Compound & Symmetry & System & Theory & E$_m$ [eV] \\
\hline
CdMgS$_2$ & Pmc2$_1$, No. 26 & magnesium diffusion via vacancies, ion charge: 2, path: the easiest & ML-r²SCAN on a learned potential's paths & 0.97 \\